* C3Co3O12Po3Sc (C2/m): ML-r2SCAN+U estimated band-gap energy 1.2 eV
* La6Pd2In (Immm): ML-r²SCAN estimated band-gap energy 0.0 eV
* CuPdTi2F11 (C2/m): ML-r²SCAN estimated band-gap energy 0.2 eV
* As6GeSi9V8 (P6/mmm): ML-r2SCAN+D4 estimated band-gap energy 0.0 eV